Crystal, Symmetry, Functional, Bulk modulus [GPa]
Ag1 Ca15 Ge16 N32, "Cm, no. 8", ML-r2SCAN meta-GGA, 133
AsCa2Si, P4/mmm, ML-r2SCAN meta-GGA, 50.9
Mo1 Nb3 Se8, "P63/mmc, no. 194", ML-r²SCAN+rVV10, 47.2
Ag1 Na1 O6 Ta2, "C2/m, no. 12", ML-r2SCAN meta-GGA, 81
As2 O6 Sr1, "R3, no. 146", ML-r2SCAN meta-GGA, 114
Ga2 Ir1 Ti1, "Cmcm, no. 63", ML-r2SCAN meta-GGA, 164
Mg4Zn7In14Pt3, P-3m1, ML-r2SCAN meta-GGA, 65
Br4 F4 Mn1 Pb1 Tl4, "P21/c, no. 14", ML-r²SCAN+rVV10, 27.6
La3In2Sn, P-3m1, ML-r2SCAN meta-GGA, 51.6
Ru1 Ti5 W4, "P4/mmm, no. 123", ML-r2SCAN meta-GGA, 206
N2 Ni2 Y1 Zr1, "P-3m1, no. 164", ML-r2SCAN meta-GGA, 192
Cu1 Ga1 Ti6, "F4132, no. 210", ML-r2SCAN meta-GGA, 119
F8 Ge1 Hf1, "P6222, no. 180", ML-r²SCAN+rVV10, 78
Al9 Rh4 Ru2 Sr3 V2, "Immm, no. 71", ML-r2SCAN meta-GGA, 86
Mg1 N2 Si1, "F-43m, no. 216", ML-r2SCAN meta-GGA, 197
Ba2 Sb6 Si1, "C2/c, no. 15", ML-r2SCAN meta-GGA, 28.6